ML-r²SCAN+rVV10 with HSE06 band edges predicts that Al₂O₃(011̄2) [R3̄c]/FeGa₃(001) [P4₂/mnm], coincidence cell 3 has a valence offset (film less substrate) of -4.03 eV.

ML-r²SCAN+rVV10 with HSE06 band edges predicts that Ba₂TiSi₂O₈(100) [P4bm]/Na₃P(0001) [P6₃/mmc], coincidence cell 3 has a valence offset (film less substrate) of -4.28 eV.

ML-r²SCAN+rVV10 with HSE06 band edges predicts that Ba₂ZnN₂(001) [I4/mmm]/Sr₂B₂O₅(001) [P2₁/c] has a valence offset (film less substrate) of 3.64 eV.

ML-r²SCAN+rVV10 with HSE06 band edges predicts that SrF₂(111) [Fm3̄m]/BaSnO₃(110) [Pm3̄m] has a valence offset (film less substrate) of -2.57 eV.

ML-r²SCAN+rVV10 with HSE06 band edges gives Ba₃P₂O₈(0001) [R3̄m]/SmSF(001) [P4/nmm] (remark: 4f levels left out) a valence offset (film less substrate) of 1.09 eV.

ML-r²SCAN+rVV10 with HSE06 band edges gives RbLaO₂(101̄4) [R3̄m]/SrNb₆O₁₆(010) [Amm2] a valence offset (film less substrate) of 0.52 eV.

ML-r²SCAN+rVV10 with HSE06 band edges predicts that SrNiF₆(112̄0) [R3̄m]/CuGaSe₂(101) [I4̄2d] has a valence offset (film less substrate) of -2.93 eV.

ML-r²SCAN+rVV10 with HSE06 band edges gives Pnma Sr2Sn(100) on F-43m BeSe(110) a valence offset (film less substrate) of 2.82 eV.